Formula & Space group & Theory & Result \\
\hline
BiAgO$_{3}$ & R$\bar{3}$, no. 148 & ML-r2SCAN+U & ratio of bulk modulus to shear modulus 6.0 \\
NaAu$_{3}$Hf$_{2}$O$_{6}$ & C2/m, no. 12 & ML-DFT-r2SCAN & E$_{coh}$ per atom 5.6 eV per atom \\